Machine-learning estimates, not calculations

A complex of a Ti atom occupying a Hf site and substitutional W on the Hf sublattice in Hf0.5Zr0.5O2 in hafnia's polar orthorhombic form, with Hf and Zr in alternate (001) planes was studied in ML-HSE06, where its binding energy (positive if they attract) (Ti_Hf(-1) + W_Hf(0) → Ti_Hf–W_Hf(-1)) equals 0.06 eV. C substituting for N and substitutional F on the N site on neighbouring sites in alpha-GaN was studied in estimated HSE06, where its binding energy (positive if they attract) (C_N(-1) + F_N(0) → C_N–F_N(-1)) equals 0.42 eV. The In_Al-K_i complex in α-Al2O3 was studied in surrogate HSE06, where its complex binding energy with E_F at mid-gap equals 0.11 eV. Within ML-estimated HSE06, B on Mo's site next to Mg on Mo's site in bulk 2H-MoS2 is found to have a fixed-charge binding energy for B_Mo(-1) + Mg_Mo(-1) → B_Mo–Mg_Mo(-2) of 0.7 eV. Within ML-HSE06, one I atom in place of a host O atom immediately neighbouring the Sr-on-Hf substitution in monoclinic HfO2 is found to have a fixed-charge binding energy for I_O(+1) + Sr_Hf(-2) → I_O–Sr_Hf(-1) of 1.22 eV. Within estimated DFT-HSE06, a defect pair of Co at the C position and vanadium in an interstitial position in 4H-SiC in #186 is found to have an E_bind for neutral pair from neutral constituents (positive = bound) of 2.36 eV. A C_N substitution next to a Zn_Al substitution in wurtzite AlN was studied in ML-estimated HSE06, where its pair binding energy for a Fermi level at the conduction band's bottom equals -0.71 eV. Within surrogate HSE06, the Ag_Si-Co_i complex in silicon is found to have a binding energy (positive if they attract) (between neutral defects) of 1.4 eV. Cd on the In site paired with Zn at an In site in bixbyite In2O3 in Ia-3 was studied in ML-HSE06, where its association energy for Cd_In(-1) + Zn_In(-1) → Cd_In–Zn_In(-2) equals -0.33 eV. Within ML-predicted HSE06, Mo on Zr's site next to Nb on Zr's site in monoclinic ZrO2 is found to have a pair binding energy (Mo_Zr(+1) + Nb_Zr(+1) → Mo_Zr–Nb_Zr(+2)) of -0.1 eV. A single Pd atom replacing C directly beside P occupying one C site in C in Fd-3m was studied in ML-predicted HSE06, where its binding energy (positive if they attract) (P_C(+1) + Pd_C(0) → P_C–Pd_C(+1)) equals -0.22 eV. Si on the Hf site next to interstitial Co in hafnon, HfSiO4 was studied in ML-predicted HSE06, where its binding energy, neutral complex from neutral partners equals 2.69 eV. A single N interstitial next to Sb occupying one Ge site in germanium was studied in ML-estimated HSE06, where its binding energy of the complex formed via Sb_Ge(+1) + N_i(-1) → Sb_Ge–N_i(0) equals 0.57 eV. Within ML-predicted HSE06, the first-neighbour pair formed by a single S atom replacing O and interstitial Mn in monoclinic Ga2O3 is found to have a binding energy of the +5 complex of -1.12 eV. Within ML-predicted HSE06, Cu on Ga's site next to interstitial Co in zinc-blende GaAs in F-43m is found to have a binding energy (Fermi level at the conduction band's bottom) of 0.89 eV. A defect pair of Ga replacing Zn and a vanadium interstitial defect in zinc-blende ZnS in F4̄3m, no. 216 was studied in estimated DFT-HSE06, where its E_bind ((Ga_Zn–vanadiumᵢ)••• formed from Ga_Zn• + vanadiumᵢ••, energy released on pairing) equals -0.84 eV.